Q: What does ML-HSE06 hybrid DFT give for Bi2CaO6Si (P212121)?
A: The electronic permittivity is 4.09.

Task: estimate the ML-r2SCAN meta-GGA result for O12Sc5Y3 (Ia-3d).
Answer: electronic permittivity by r2SCAN 4.03